* a-SnO2-Ga2O3-WO3 (molar ratio 74.3:9.3:16.4): ML-r2SCAN with HSE06's shift (remark: a learned potential made the glass; this method failed a lab check) predicted Tauc optical gap 3.2 eV